Estimates from a network trained on simulations for possibly hypothetical materials

Compound & Symmetry & Method & Result \\
\hline
Mn$_4$Ru$_{10}$AlRh$_4$ & #111 & ML-r²SCAN & maximum local magnetic moment 3.4 μB \\
Nb$_8$Ga & #69 & ML-r²SCAN & resistivity × MFP along the best axis 9 ×10⁻¹⁶ Ω m² \\